LaCrBi2O6 in R-3 by ML-r2SCAN+U and HSE06 → combined IR intensity of all vibrational modes 10228 km/mol
CaMg2Se3 in Immm by ML-DFT-r2SCAN → combined IR intensity of all vibrational modes 2469 km/mol
KBiC2S6 in C2/c by ML-DFT-r2SCAN → combined IR intensity of all vibrational modes 4831 km/mol
NiScAlS4 in Cmc2_1 by ML-r2SCAN+rVV10 and r2SCAN → combined IR intensity of all vibrational modes 3427 km/mol
CaNaPO4 in Cmcm by ML-DFT-r2SCAN → combined IR intensity of all vibrational modes 3771 km/mol
Ba3Mn2TiO9 in P-3m1 by ML-r2SCAN+U and HSE06 → combined IR intensity of all vibrational modes 27533 km/mol
SrHPO4 in P-1 by ML-r2SCAN and HSE06 → combined IR intensity of all vibrational modes 6874 km/mol
NaCd(CO3)F in P-6c2 by ML-r2SCAN+U and HSE06 → combined IR intensity of all vibrational modes 3503 km/mol
K2SeBr6 in P4/mnc by ML-r2SCAN+rVV10 and r2SCAN → combined IR intensity of all vibrational modes 1385 km/mol
AlNbO4 in C2/c by ML-DFT-r2SCAN → combined IR intensity of all vibrational modes 7129 km/mol
K3Rb3La2Br12 in C2 by ML-r2SCAN+rVV10 and r2SCAN → combined IR intensity of all vibrational modes 1484 km/mol
SrLa2WO7 in P2_1/c by ML-DFT-r2SCAN → combined IR intensity of all vibrational modes 11947 km/mol
Fr2TiTe3O12 in R-3m by ML-DFT-r2SCAN → combined IR intensity of all vibrational modes 17678 km/mol
Li3CsMnF6 in P-1 by ML-r2SCAN+U+rVV10 and HSE06 → combined IR intensity of all vibrational modes 2552 km/mol
AuGa2P2 in P63/mmc by ML-DFT-r2SCAN → combined IR intensity of all vibrational modes 1500 km/mol
La3Ga5HfO14 in P321 by ML-DFT-r2SCAN → combined IR intensity of all vibrational modes 16566 km/mol